| Crystal | Symmetry | Theory | Refractive index extrapolated to infinite wavelength |
|---|---|---|---|
| CsHgRhCl₆ | P312 | ML-r2SCAN+rVV10 shifted to the HSE06 gap | 1.83 |
| Cs₅LaO₄ | Pmmn | ML-r2SCAN+rVV10 shifted to the HSE06 gap | 1.84 |